Estimates for ideal, clean interfaces

Compound; Method; Remark; W_sep [J m-2]
Sr₃V₂O₈(011̄2) (R3̄m) on Sr₃P₂O₈(011̄2) (R3̄m); ML-r²SCAN+rVV10; -; 2
LaPb₃(100) (Pm3̄m) on W₂B(001) (I4/mcm); ML-r²SCAN+rVV10; -; 2.6
NiB(010) (Cmcm) on ScGe₂(010) (Cmcm); ML-r²SCAN+rVV10; -; 2.6
Ca(111)/ZrSi₂(001) (C49 type) interface; ML-r²SCAN+rVV10; this method has passed no lab check, and failed one on pairs that react; 1.9
Pmn21 Ag3PSe4(010) on P-3m1 MgBr2(0001); ML-r²SCAN+rVV10; -; 0.2
GaSe(0001) (P6₃/mmc) on KBr(110) (Fm3̄m); ML-r²SCAN+rVV10; -; 0.2
YB₂(101̄0) (P6/mmm) on CeO₂(110) (Fm3̄m); ML-r²SCAN+rVV10; this method failed a lab check: work of separation; 3.6
SrRuO₃(010) (Pnma) on Co₃O₄(100) (Fd3̄m); ML-r²SCAN+rVV10; this method failed a lab check: work of separation; 2.9
WC(101̄0) (P6̄m2) on SrSi₆N₈(010) (Imm2); ML-r²SCAN+rVV10; this method failed a lab check: work of separation; 2.3
Pd₇Se₂(001) (P2₁/c) on Sr₂Sn(001) (Pnma); ML-r²SCAN+rVV10; this method failed a lab check: work of separation; 2.3
Ag(111) on Mo2N(101) (anti-anatase structure); ML-r²SCAN+rVV10; this method has passed no lab check, and failed one on pairs that react; 2.1
Ce(001) on MgF2(101) (rutile structure); ML-r²SCAN+rVV10; this method failed a lab check: a work of adhesion's change between two substrates; 0.8
P63/mmc Co(0001) on Pm-3m YB6(111); ML-r²SCAN+rVV10; -; 3
Fm-3m ThP(100) on Im-3m W(110); ML-r²SCAN+rVV10; -; 3
TiIr₃(100) (Pm3̄m) on La₂Si₂O₇(011) (P2₁/c); ML-r²SCAN+rVV10; this method failed a lab check: work of separation; 1.4
Ti₉Se₂(010) (Pbam) on Ag(111) (Fm3̄m); ML-r²SCAN+rVV10; -; 1.8